Task: estimate the ML-r2SCAN+rVV10 with HSE06 band edges result for the Sm2O2S (0001) [P-3m1]/Al4C3 (0001) [R-3m] heterointerface (remark: 4f levels left out).
Answer: valence-band edge of Sm2O2S above that of Al4C3 -1.71 eV

Q: What does ML-r2SCAN+rVV10 with HSE06 band edges give for Fm-3m Mg2Si(111) on P4mm PbTiO3(100)?
A: The valence-band edge of Mg2Si above that of PbTiO3 is 2.60 eV.

Q: What does ML-r2SCAN+rVV10 with HSE06 band edges give for Pmn21 Ag3PS4(010) on P-3m1 SrMg2As2(0001)?
A: The valence-band edge of Ag3PS4 above that of SrMg2As2 is -0.90 eV.

Q: What does ML-r2SCAN+rVV10 with HSE06 band edges give for Fd-3m Mg2GeO4(111) on R-3 La4Ti3O12(0001)?
A: The valence-band edge of Mg2GeO4 above that of La4Ti3O12 is -0.03 eV.